BiAsTe₃ [Pnma], antisite Te on the As sublattice
functional: ML-HSE06 hybrid DFT
remark: further charges may be stable
(0/-1) thermodynamic transition level above the valence band edge: 0.68 eV